# Approximate values from a learned model for materials that may not exist (not first-principles results)

CrBiBTe9As2P in P-1 / ML-r2SCAN / ion-clamped dielectric constant (r²SCAN): 15.2
In0.25Al0.75As0.4375Sb0.5625/Al0.8125Ga0.1875Sb on GaSb(001) / ML-HSE06+SOC (remark: this method failed a lab check) / Ec(second layer) - Ec(first layer): 0.19 eV